Machine-learning estimates for materials that may not exist:

At the ML-r2SCAN+D4 level, W4Se9 [R3m, no. 160] shows an elastic shear modulus of 29.9 GPa.